Estimates, from a fitted model

Columns: ML-estimated characteristic Debye temperature [K]; ML-estimated heat conductivity [W/m·K]; ML-estimated average volume per atom [Å³]; ML-estimated Young's modulus E [GPa]
Cu0.01Bi2Se0.01S2.99, 192 0.80 25.2 48.2
Fe3.3Sn0.9Si0.1, 329 12.2 13.55 140
cubic ZrCu13 (Fm-3c, cubic), 332 52 12.43 148
K3VS3O, 217 1.00 26.1 21.6
Mo2FeNC2 (P63/mmc), 644 17.9 9.84 440
TlAs5, 168 1.11 25.3 33.5
CrSn0.96C0.04SbO6, 561 10.2 11.07 257
NbGeSe2, 253 7.9 21.0 86
Te13La, 160 2.97 34.1 40.0
orthorhombic DyIn4Pd (Cmcm, orthorhombic), 217 28.4 22.4 89
PtF2, 224 9.1 13.64 64
cubic Na3InSe3 (P2_13, cubic), 194 1.08 27.1 27.4
Rb2Fe3As3, 229 3.57 23.4 54
Ho16Ta4Ni3, 170 0.92 25.7 62
La7Cu3, 160 3.99 29.8 32.5
PdCl, 171 5.7 20.4 31.4